We used a machine-learned model to estimate what the named method would give for every value below; these are not calculations or measurements. Some random noise has been added.

Using estimated r2SCAN, we find that the relaxed work of separation (cost per unit area of detaching the film, with the impurity on the more favourable face) for Nb(110) in contact with LiTaO3(10-10) (lithium niobate structure) across an interface containing F at an areal density of 12.8 nm^-2 (remark: not checked against measurements) is 0.40 J/m².
Next is the Au(111)/C49-type TiSi2(001) interface with P at a coverage of 0.38 ML (remark: not checked against measurements), where estimated r2SCAN puts the film-substrate work of separation (including relaxation, with the impurity remaining on the surface where it is more stable) at 1.1 J/m².
For the Zn(0001)/C-ended tungsten carbide-type WC(0001) boundary decorated with 5.9e14 atoms/cm² of C (remark: not checked against measurements), the interfacial work of separation (both surfaces relaxed, impurity retained by the one that binds it more strongly) expected from estimated r2SCAN is 1.09 J/m².
For a film of K(110) on N-ended ε-Fe2N-type Ta2N(0001) with B at 8.3 atoms per nm² at the interface (remark: this method has passed no lab check, and failed one on pairs that react), the relaxed work of separation expected from estimated r2SCAN+rVV10 is 1.22 J/m².
In the case of the Nb(110)/delafossite-type PtCoO2(01-12) junction incorporating a sheet density of 9.4e14 O atoms per cm² (remark: not checked against measurements), the relaxed adhesion energy (work per area to split the interface, minimized over which surface keeps the impurity) from estimated r2SCAN is about 1.6 J/m².
Estimated r2SCAN+rVV10 puts the separation energy per unit area (after relaxation, impurity kept on the side that minimizes the energy) for the TiN(001)/C-ended ζ-Fe2N-type W2C(110) junction incorporating B at a dose of 3.8e14 cm^-2 (remark: this method has passed no lab check, and failed one on pairs that react) at 2.2 J/m².
For the Co(0001)/N-ended δ-MoN-type MoN(11-20) interface with a sheet density of 7.2e14 B atoms per cm² (remark: this method has passed no lab check, and failed one on pairs that react), the work of separation at the estimated r2SCAN+rVV10 level of theory is about 1.8 J/m².
The relaxed separation work for a film of Cr(110) on Si2N2O(010) (sinoite structure) with an amount of Si equivalent to 0.86 ML at the interface (remark: not checked against measurements), according to estimated r2SCAN, is 1.97 J/m2.
Estimated relaxed separation energy per unit area for TiN(001) on tetragonal zirconia-type HfO2(101) with S impurities at 1.1e15 cm⁻² where the two meet (remark: not checked against measurements) (estimated r2SCAN): 0.17 J/m².
System: the interface between Pd(111) and In2O3(11-20) (corundum structure) containing B at a dose of 1.3e15 cm^-2 (remark: this method failed a lab check: a work of adhesion's change between two substrates); functional: estimated r2SCAN+rVV10; work of separation (relaxed separated slabs minus the joined interface, per unit area, with the impurity on its preferred side): 1.9 J/m2.
Next is the In(101)/TiSi-ended Mn5Si3-type Ti5Si3(10-11) interface after the addition of 1.08 ML of F (remark: this method has passed no lab check, and failed one on pairs that react), where estimated r2SCAN+rVV10 puts the relaxed separation work at 0.5 J/m2.
Result for NiAl(110)/Y-ended aluminium diboride-type YB2(11-21) with 3.5 atoms of F per square nanometre between film and substrate (remark: this method has passed no lab check, and failed one on pairs that react), estimated r2SCAN+rVV10 level, relaxed separation energy per unit area: 1.1 J/m2.
